Predictions of a model fitted to DFT for real and hypothetical materials

ML-r2SCANh run on BaNiO4 (space group Pnma, orthorhombic) finished: volume = 14.6 Å³ per atom